K4PbSe9Zr3 -> ML-estimated fundamental band gap: 1.35 eV
Al2BaS4 -> ML-estimated fundamental band gap: 5.03 eV
Rb2SnBr5.84I0.16 -> ML-estimated fundamental band gap: 2.92 eV
GaSnSe (P4/nmm) -> ML-estimated fundamental band gap: 0.95 eV